compound, space group, method, predicted band gap [eV]
copper scandium niobium nitride CuScNb2N5, "P4/mmm, tetragonal", ML-r2SCAN meta-GGA, 0.0
FePb2Sb, P4/nmm, ML-r2SCAN+rVV10, 0.0